Machine-learning estimates, not calculations

crystal & functional & remark & interfacial work of separation [J/m^2] \\
\hline
trigonal CaZn$_2$P$_2$ (0001) on an orthorhombic Cs$_2$Se$_3$ (110) substrate & ML-predicted r2SCAN+rVV10 & - & 0.4 \\
Pm-3n V3Ge(100) on Fm-3m ZrN(100) & ML-predicted r2SCAN+rVV10 & - & 3.4 \\
tetragonal SrGa$_4$ (112) on a monoclinic Ni$_3$Sn$_4$ (001) substrate & ML-predicted r2SCAN+rVV10 & - & 1.5 \\
Pnma Ir3Si4(100) on I-42d ZnSnP2(100) & ML-predicted r2SCAN+rVV10 & this method failed a lab check: work of separation & 1.9 \\